ML-RPBE predicts that a (0001) slab of PtAu₃H in P3m1, #156 has a chlorine adsorption energy calculated with the RPBE functional of 0.05 eV.

ML-RPBE gives a (001) slab of LiCaAg₅ in I4̄m2, #119 a hydrogen adsorption energy calculated with the RPBE functional of 0.01 eV.

ML-RPBE gives the (211) surface of CoGe in Pnma a nitrogen adsorption energy calculated with the RPBE functional of 0.39 eV.

an ML model of the study of adsorption in HSE06+D4 (starting from r2SCAN's structures) predicts that a (0001) slab of Sc₃Mg₂Y₆In₄C₆ in P3̄c1, #165 has a ΔE_ads(OH) at the HSE06-D4 level of -1.34 eV.

ML-RPBE predicts that a (100) slab of AuFeSi in F4̄3m, #216 has an OH adsorption energy using the revised PBE functional of Hammer, Hansen and Nørskov of -0.29 eV.

ML-RPBE predicts that a (001) slab of LiSm₂GaO in P4/mmm, #123 has a carbon adsorption energy calculated with the RPBE functional of 2.35 eV.

an ML model of the study of adsorption in HSE06 (starting from r2SCAN's structures) gives the (011) surface of Mo2C in Pnma an E_ads(H) from HSE06 of -1.04 eV.

ML-r2SCAN predicts that the (211) surface of CuCo3 in Pm-3m has a r²SCAN ΔE_ads(H) of -0.58 eV.